Estimates, from a fitted model

Columns: ML-estimated fundamental band gap [eV]; ML-estimated Debye characteristic temperature [kelvins]; ML-estimated highest phonon frequency [cm⁻¹]
GaSb0.99Bi0.01, 0.63, 267, 226
Sb5IO5.95Ta1.05, 1.74, 238, 715
Sb2Se1.51S1.49, 1.37, 190, 297
TiSn9O20, 3.91, 562, 798
PCd, 1.00, 257, 337
GeSn2N4, 1.95, 543, 831
Nb3Re4ClO15, 1.27, 416, 854
GeHgLi2Se4, 1.72, 203, 386
AgZnVO4, 2.42, 314, 869
K0.1Na0.9Cl, 8.28, 302, 195
PrMgAgSb2, 0.35, 237, 221
K2TiNa2Se4 (P4_2/mcm), 2.26, 169, 338
K2C2O3, 3.67, 300, 1725
V3Nd(SrO4)3, 3.21, 383, 899
Cs3AlN2, 1.57, 144, 700
SrMnTe2, 1.64, 190, 177
Ni3S8, 0.72, 399, 493
TbMgI3Br2, 3.89, 133, 264
Rb2Mg3CdPCl7, 3.76, 244, 382
Ca0.95Co0.05O, 4.69, 626, 401
Sn0.3Ge0.7Se, 1.00, 203, 218
Ba2Bi0.71Sb1.29S5, 1.50, 214, 345
LiCu3ZrSe4, 2.16, 228, 346
Te0.95W0.05O2, 3.43, 245, 833
Zn0.31Mn0.69Ga2Se4, 2.47, 236, 278
Sm2.88Pr0.12S4, 2.16, 277, 312
BaTa2Sb2O11, 3.62, 377, 937
Ba7.9269Hg0.0801Ge2.043Bi7.949Se24, 0.80, 180, 227
BaY2MgO5 (Immm), 5.19, 459, 673
As2KO6Sb (P21), 3.68, 246, 853
Cs2SnBr0.12I5.88, 1.30, 99.1, 173
Sr2As2Se3O2, 1.93, 218, 735